formula, space group, case, method, remark, result
BaCu3O4, P2/m, "neutral O vacancy, O-rich", ML-r2SCAN, -, formation energy E_f 2.2 eV
cubic ZnS(110)/L12 NbRh3(100), -, -, ML-r2SCAN+rVV10, this method failed a lab check, work of interfacial separation 2.6 J/m2
body-centered tetragonal In(101)/rhombohedral SrCN2(01-12), -, -, ML-r2SCAN+rVV10, this method failed a lab check, work of interfacial separation 0.5 J/m2
Y3SnSe2, Immm, -, ML-r2SCAN+rVV10, -, bulk elastic modulus 73 GPa
Mg2Pt2Ga, C2/c, -, ML-r2SCAN, -, formation enthalpy -0.8 eV atom⁻¹
KSrPuF6, Cm, -, ML-r2SCAN, -, ε∞ (r2SCAN) 2.4
SrNiP, P4/nmm, -, ML-r2SCAN+rVV10, -, free-carrier plasma frequency 3.8 eV
Sc3As2Se(010), Immm, -, ML-PBEsol, -, workfunction 3.5 eV
Ba3Ag2Al3(0001), P6_3/mmc, -, ML-r2SCAN, -, workfunction 2.1 eV
ordered Ca3Al9.5Ga1.5Zn3(111), P4/mmm, -, ML-r2SCAN, -, E_ads(S) from r2SCAN -2.3 eV
BaRhAgSn2, I-4m2, -, ML-HSE06, -, estimated bandgap energy 0.0 eV
Ta3W gate on a-HfSiO4, -, -, ML-r2SCAN, a learned potential made the glass, unrelaxed work of separation 2.3 J/m2
GaHfN(001), I4/mmm, -, ML-r2SCAN, -, workfunction 4.0 eV
Sr3BeAs4O12, Pmmm, evaluated at temperature T = 300 K, ML-r2SCAN, -, isotopically pure lattice thermal conductivity 1.8 W m⁻¹ K⁻¹
strontium selenogallate, P4_2mc, N_Se center, ML-r2SCAN+rVV10 with HSE06 band edges, further charges may be stable, acceptor ionization energy (0/1−) 0.8 eV
MgZrPdAl, F-43m, -, ML-r2SCAN, without LO-TO splitting, top zone-centre optical mode 294 cm-1